| Crystal | Space group | Theory | Remark | Result |
|---|---|---|---|---|
| Pt(111) coating on brookite-structured TiO2(110) | - | ML-r²SCAN+rVV10 with HSE06 band edges | - | Schottky barrier height for electrons 0.8 eV |
| HfO2–SiO2–Al2O3 glass (64.9 mol% HfO2, 30.4 mol% SiO2, 4.7 mol% Al2O3) | - | ML-r2SCAN | a learned potential made the glass | dielectric constant κ (static) 12 |
| SrZrO3/Ba0.5Ca0.5TiO3 heterostructure on PbZrO3(001) | - | an ML model of a dielectric-dependent hybrid with spin–orbit coupling | this method failed a lab check | barrier height for holes going from SrZrO3 to Ba0.5Ca0.5TiO3 -0.9 eV |
| Cu2CdGeS4 | P-1, no. 2 | ML-HSE06 | - | predicted energy gap 1.7 eV |